Ba3Rh2Au4 (C2/m); ML-r²SCAN; localised surface plasmon Q factor (−ε1/ε2) for 633 nm light 0.06
Mg2GaSbO6 (Fm-3m); ML-r²SCAN; absolute infrared intensity of the most intense band 2823 km/mol
MgGa2Al (Pnma); ML-r²SCAN; optical dielectric constant (imaginary part, 633 nm) 41.8
Cs3B6H12S4Br (P63mc); ML-r²SCAN; 13 component of the elastic stiffness tensor in Voigt notation 9 GPa
BaCaBiSbO6 (R3); ML-r²SCAN shifted to the HSE06 gap; direct-transition absorption coefficient α(589 nm) 0.0 per μm
SrPtBi (F-43m); ML-r²SCAN; speed of sound (longitudinal) 3.07 km/s
MnAlTl2NiPd (P-62m); ML-r²SCAN; volume per atom 17.8 Å³ per atom
H10Br2N2O13 (I4/mcm); ML-r²SCAN+rVV10 shifted to the HSE06 gap; index of refraction n for 589 nm light 1.63